A fitted model's guesses for real and hypothetical materials (not calculations)

With ML-r2SCAN+U, we obtain for Sr2Pb2BeFeO6 [Pmc21] a separation of the two highest valence bands in the VBM spin channel of 0.010 eV.
Calculations on Ni3MnFe2O8 [Imma] with ML-r2SCAN+U yield a separation of the two highest valence bands in the VBM spin channel of 0.062 eV.
With ML-r2SCAN+U, we obtain for Ni2ScSbO6 [R3] a separation of the two highest valence bands in the VBM spin channel of 0.002 eV.
Calculations on Co2SO3 [C2/c] with ML-r2SCAN+U yield a separation of the two highest valence bands in the VBM spin channel of 0.028 eV.
Calculations on VGaF7 [P21/c] with ML-r2SCAN+U yield a separation of the two highest valence bands in the VBM spin channel of 0.003 eV.
Calculations on Mg3CrN3 [Cmcm] with ML-DFT (r2SCAN) yield a separation of the two highest valence bands in the VBM spin channel of 0.095 eV.
With ML-r2SCAN+U, we obtain for Co7Si6O12Cl14 [P-3] a separation of the two highest valence bands in the VBM spin channel of 0.013 eV.
With ML-r2SCAN+U, we obtain for NiGa2TiO6 [R3] a separation of the two highest valence bands in the VBM spin channel of 0.005 eV.
With ML-r2SCAN+U+rVV10, we obtain for NiICl [P63mc] a separation of the two highest valence bands in the VBM spin channel of 0.005 eV.
With ML-r2SCAN+U, we obtain for Co2TiGe4O12 [P4/nbm] a separation of the two highest valence bands in the VBM spin channel of 0.003 eV.
With ML-r2SCAN+U, we obtain for Ra2CoTcSe6 [I4122] a separation of the two highest valence bands in the VBM spin channel of 0.038 eV.
With ML-r2SCAN+U, we obtain for CrTiNbO6 [P42nm] a separation of the two highest valence bands in the VBM spin channel of 0.002 eV.